Approximate values from a learned model for known or invented materials (not simulated directly):

We ran ML-r²SCAN on La₂NiIn₃ (Pmm2) and found that its interband imaginary permittivity ε″ at 5 eV is 7.65.
When LaCrO₃(100) [Pnma] on a K₂Se₃(110) [Cmc2₁] substrate, lattice match 2 is calculated with ML-r2SCAN+rVV10, the interface dipole (ID) is 0.50 eV.
We ran ML-r2SCAN+rVV10 on Ca4Ti3O10 (I4/mmm) and found that its atomisation energy per atom is 6.56 eV per atom.
We ran ML-HSE06 on Sr6Sn2NH (Fm-3m) and found that its predicted direct band gap with SOC is 0.43 eV.
When FeZr₆Cl₁₂ (R3̄) is calculated with ML-r2SCAN+rVV10, the saturation magnetisation μ_0M_s is 0.019 T.
We ran ML-r²SCAN on YRu₂Zn₂B (P4/mmm) and found that its interband imaginary permittivity ε″ at 3 eV is 12.9.
When LaCoNi (P2₁/c) is calculated with ML-r²SCAN, the interband imaginary permittivity ε″ at 1.25 eV is 33.2.
We ran ML-r2SCAN+rVV10 on Ca₃LaCd₂Te₆ (C2/m) and found that its resistivity–mean free path product along the worst axis is 92 ×10⁻¹⁶ Ω m².
When Sc₂ZnRh₃ (P3m1) is calculated with ML-r²SCAN, the reflectance dip wavelength is 430 nm.
We ran ML-r²SCAN on Sn₅InAl (C2/m) and found that its atomisation energy per atom is 3.08 eV per atom.
We ran ML-r²SCAN on Mg3NbRh4 (Pmmm) and found that its ρ0 × λ is 18.5 ×10⁻¹⁶ Ω m².
We ran ML-r²SCAN on Sr₁₄Zn₃B₂W₇O₄₁ (Pnma) and found that its summed IR intensity ΣI_IR is 37132 km/mol.
We ran ML-r2SCAN+U shifted to the HSE06 gap on ScCrTeO₆ (P3̄1c) and found that its Abbe's number is 34.1.
We ran ML-r²SCAN on BaPd3Au9 (C2/m) and found that its stiffness matrix element C12 is 101 GPa.
We ran ML-r²SCAN on the (001) surface of ScAuMg2 (Pmmn) and found that its direction-averaged surface stress (tensile positive) is 1.03 N/m.
We ran ML-HSE06 on Na₂HgSiSe₄ (I4̄) and found that its R (below Eg) is 0.145.